Approximate values: calculated results with some random noise added.

The approximate HSE data give the binding energy for neutral pair from neutral constituents (energy released on pairing) for the Ge_Si–F_i pair in diamond cubic Si (Fd-3m) as about -0.13 eV.
According to approximate HSE, the binding energy for neutral pair from neutral constituents (energy released on pairing) for the H_i–H_i pair in zinc-blende InP equals 2.22 eV.
Estimated binding energy for neutral pair from neutral constituents (energy released on pairing) for Zr on La's site next to a vacancy of O in hexagonal La2O3 (P-3m1) (remark: a level of Zr_La(0) may be missing) (approximate HSE): about 0.36 eV.
Property: binding energy for neutral pair from neutral constituents (energy released on pairing); system: the Ca_La–Mg_Al pair in rhombohedral LaAlO3; approximate HSE value: about 1.3 eV.
Checked the approximate HSE binding energy for neutral pair from neutral constituents (energy released on pairing) for Ca on Ga's site next to Fe on Ga's site in β-Ga2O3 (C2/m) and got 0.81 eV.
Entry for the Ga_Zn–Li_Zn pair in InGaZnO4 (P2/m, ordered alloy): approximate HSE binding energy for neutral pair from neutral constituents (energy released on pairing) = 2.64 eV.
As for the Hf_Al–Mg_Al pair in theta-Al2O3 (C2/m), the binding energy for neutral pair from neutral constituents (energy released on pairing) with approximate HSE comes out at 5.38 eV.
In the approximate HSE description of a vacancy of Mo next to interstitial H in 2H-MoS2 (P63/mmc), the binding energy for neutral pair from neutral constituents (energy released on pairing) is 2.9 eV.
Question: For the Be_Al–Mg_Al pair in wurtzite AlN, what is the binding energy for neutral pair from neutral constituents (energy released on pairing) in approximate HSE? Answer: about 0.2 eV.
Modelling the Zn_Al–V_O pair in alpha-Al2O3 (R-3c) with approximate HSE, one finds that the binding energy for neutral pair from neutral constituents (energy released on pairing) is about 4.1 eV.
In approximate HSE, the binding energy for neutral pair from neutral constituents (energy released on pairing) associated with the C_As–Si_In pair in CuAu-I ordered InGaAs2 (P-4m2, ordered alloy) (remark: C_As–Si_In(0) can rearrange into a lower defect) is about 1.17 eV.
